| compound | method | remark | result |
|---|---|---|---|
| In$_{0.125}$Al$_{0.625}$Ga$_{0.25}$As$_{0.5}$Sb$_{0.5}$/In$_{0.625}$Al$_{0.3125}$Ga$_{0.0625}$As heterostructure on In$_{0.375}$Al$_{0.625}$As(001) | ML-HSE06+SOC | this method failed a lab check | conduction band offset of In$_{0.625}$Al$_{0.3125}$Ga$_{0.0625}$As with respect to In$_{0.125}$Al$_{0.625}$Ga$_{0.25}$As$_{0.5}$Sb$_{0.5}$ -0.72 eV |
| InGaP (In content 56.25%)/In$_{0.4375}$Al$_{0.5}$Ga$_{0.0625}$As heterostructure on Ge$_{0.90625}$Sn$_{0.09375}$(001) | ML-HSE06+SOC | this method failed a lab check | conduction band offset of In$_{0.4375}$Al$_{0.5}$Ga$_{0.0625}$As with respect to In$_{0.5625}$Ga$_{0.4375}$P 0.03 eV |